Machine-learning estimates, not calculations

{"formula": "Fd-3m YIr2(111) on P63/mmc MoTe2(0001)", "xc": "ML-r²SCAN+rVV10", "remark": "this method failed a lab check: work of separation", "W_sep [J/m²]": 1.65}
{"formula": "cubic PtSn2(110) on a trigonal TiSe2(0001) substrate", "xc": "ML-r²SCAN+rVV10", "W_sep [J/m²]": 0.53}
{"formula": "Fm-3m NaCl(110) on P-43m Cu3NbSe4(110)", "xc": "ML-r²SCAN+rVV10", "W_sep [J/m²]": 0.6}
{"formula": "In(101)–rock salt-structured NaCl(001) interface", "xc": "ML-r²SCAN+rVV10", "remark": "this method failed a lab check: a work of adhesion's change between two substrates", "W_sep [J/m²]": 0.27}
{"formula": "orthorhombic BaZnOS(001) on a hexagonal Li3P(10-10) substrate", "xc": "ML-r²SCAN+rVV10", "W_sep [J/m²]": 0.37}
{"formula": "rhombohedral Ge4As2Te7(0001) on a cubic Cs2PbCl6(111) substrate", "xc": "ML-r²SCAN+rVV10", "W_sep [J/m²]": 0.24}
{"formula": "Im-3m Ra(100) on Pm-3n Nb3Ge(100)", "xc": "ML-r²SCAN+rVV10", "W_sep [J/m²]": 1.8}
{"formula": "cubic Sr3SnO(100) on a cubic YMg(100) substrate", "xc": "ML-r²SCAN+rVV10", "W_sep [J/m²]": 1.48}